Estimates from a network trained on simulations for materials that may not exist (not simulated directly)

When Al₂P₄O₁₃ [#12] is calculated with ML-r²SCAN+U, the static εr is 5.54. When amorphous 72GeO₂-28TiO₂ (mol%) is calculated with ML-HSE06 hybrid DFT (remark: a learned potential made the glass), the predicted band gap Eg including band-tail states is 4.64 eV. When RbTl3O5 [Pnma] is calculated with ML-r2SCAN meta-GGA, the high-frequency dielectric constant is 5.88. When the tetragonal ZnAl₂Se₄(100)/trigonal HfSe₂(0001) interface, fit 2 is calculated with ML-r²SCAN+rVV10 (remark: this method failed a lab check), the ideal work of separation (W_sep) is 0.13 J m-2.